amorphous Zn64Sn15Ga11In10 oxide by ML-r2SCAN meta-GGA (remark: a learned potential made the glass) -> dielectric constant κ (static) 14
P-3m1 SrMg2Bi2(10-11) on Fd-3m Si(100), fit 2 by ML-r2SCAN+rVV10 with HSE06 band edges -> valence band offset (SrMg2Bi2 relative to Si) 0.4 eV
Ti3MnNb2Pd6Rh12 [#10], (10-1)-oriented surface by ML-DFT (PBEsol) -> WF 4.6 eV
amorphous Ta69La19Ga12 oxide by ML-r2SCAN+rVV10 (remark: a learned potential made the glass) -> mass density ρm 7.2 g/cm3
amorphous Mg1O0.73N0.18 on GaN by ML-r2SCAN with hybrid band edges (remark: a learned potential made the glass; this method failed a lab check) -> conduction band offset (Mg1O0.73N0.18 relative to GaN) 0.1 eV
Ta4IrCr3 [#140] by ML-DFT (PBEsol) -> shear modulus 105 GPa
melt-quenched amorphous Ge51Te49 by ML-HSE06 hybrid DFT (remark: a learned potential made the glass) -> predicted electronic band gap ignoring tail states 1.3 eV
MgCd2Sb6 [I4122] by ML-HSE06 hybrid DFT -> predicted Eg 0.6 eV
KCoAsO4·H2O [#7] by ML-HSE06 hybrid DFT -> predicted Eg 4.2 eV
bilayer Nb2BiSe2 by ML-r2SCAN+rVV10 (remark: this method failed a lab check) -> interfacial work of separation 0.41 J/m^2
Ca4Ge4P6PdRh [P-3m1] by ML-r2SCAN meta-GGA -> formation enthalpy -0.8 eV per atom
R-3 MgTiO3(0001) on P63/mmc InSe(0001) by ML-r2SCAN+rVV10 (remark: this method failed a lab check) -> separation work 0.4 J/m^2